Surrogate-model predictions

Within ML-r²SCAN+rVV10, WN(10-10) deposited on HfRu(110) is found to have an ideal work of separation (W$_{sep}$) of 3.07 J m⁻².

Ag(110) deposited on Au$_{2}$O$_{3}$(110) was studied in ML-r²SCAN+rVV10 (remark: this method failed a lab check: work of separation), where its ideal work of separation (W$_{sep}$) equals 2.89 J m⁻².

Pm-3m BaNbO3(111) on R-3m PtTe(0001) was studied in ML-r²SCAN+rVV10, where its ideal work of separation (W$_{sep}$) equals 1.65 J m⁻².

Within ML-r²SCAN+rVV10, Pd(111) on MoB2(01−12) (rhombohedral MoB2 structure) (remark: this method has passed no lab check, and failed one on pairs that react) is found to have a separation work of 3.95 J m⁻².

Within ML-r²SCAN+rVV10, V$_{3}$Sb(110) deposited on CuInSe$_{2}$(110) (remark: this method failed a lab check: work of separation) is found to have an ideal work of separation (W$_{sep}$) of 2.97 J m⁻².

Within ML-r²SCAN+rVV10, Ti$_{3}$Se$_{4}$(10-10) deposited on ZrTe(10-10) is found to have an ideal work of separation (W$_{sep}$) of 0.89 J m⁻².

Within ML-r²SCAN+rVV10, HfB$_{2}$(10-11) deposited on SrTe(100) (remark: this method failed a lab check: work of separation) is found to have an ideal work of separation (W$_{sep}$) of 0.95 J m⁻².

Within ML-r²SCAN+rVV10, Nb$_{3}$Ge(100) deposited on RbAlF$_{4}$(001) (remark: this method failed a lab check: work of separation) is found to have an ideal work of separation (W$_{sep}$) of 0.29 J m⁻².

P42/mnm V8N(110) on P6/mmm ScB2(10-11) was studied in ML-r²SCAN+rVV10, where its ideal work of separation (W$_{sep}$) equals 4.1 J m⁻².

Within ML-r²SCAN+rVV10, Pbca PdS2(001) on F-43m GaP(100) is found to have an ideal work of separation (W$_{sep}$) of 0.48 J m⁻².

Within ML-r²SCAN+rVV10, Ia-3 AgSbF6(110) on P42/mnm MnF2(100) is found to have an ideal work of separation (W$_{sep}$) of 0.47 J m⁻².

Ti(0001) on Ni$_{2}$Si(100) was studied in ML-r²SCAN+rVV10 (remark: this method has passed no lab check, and failed one on pairs that react), where its separation work equals 4.54 J m⁻².

NbP(001) deposited on CaMg$_{2}$Bi$_{2}$(0001) was studied in ML-r²SCAN+rVV10 (remark: this method failed a lab check: work of separation), where its ideal work of separation (W$_{sep}$) equals 2 J m⁻².

Pnma ZrPtGe(100) on Pm-3n Nb3Au(110) was studied in ML-r²SCAN+rVV10, where its ideal work of separation (W$_{sep}$) equals 4.36 J m⁻².

Mo(110) on NiGe(111) was studied in ML-r²SCAN+rVV10 (remark: this method has passed no lab check, and failed one on pairs that react), where its separation work equals 4.13 J m⁻².

Within ML-r²SCAN+rVV10, In(001) deposited on Co$_{2}$Si(001) is found to have an ideal work of separation (W$_{sep}$) of 2.33 J m⁻².